Machine-learned estimates follow: all values approximate what the named method would give, and none is a calculation or measurement. Some random noise has been added.

According to ML-predicted HSE06, the complex binding energy (sum of the two neutral formation energies minus that of the neutral pair) for F on the N sublattice next to Bi substituting for N in GaN (P63mc) equals about 0.7 eV.
Q: What is the ML-predicted HSE06 pairwise binding energy for Bi substituting for O with Cd occupying one Cu site as its nearest neighbour in Cu2O (Pn-3m) (remark: all defects neutral)? A: 1.72 eV.
If you need the pair binding energy for a single P vacancy in the first coordination shell of Ti on the In sublattice in zinc-blende InP (remark: all defects neutral), ML-predicted HSE06 gives 0.40 eV.
ML-predicted HSE06 | the Te-on-N substitution as a nearest neighbour of O substituting for N in Si3N4 (P63/m) | defect binding energy (pair and separate parts all uncharged, positive means bound) | 1.4 eV
ML-predicted HSE06 puts the defect-pair binding energy (all species neutral, positive for attraction) for the nearest-neighbour pair of a single Fe atom replacing Sn and substitutional Bi on the O site in SnO at about 0.6 eV.
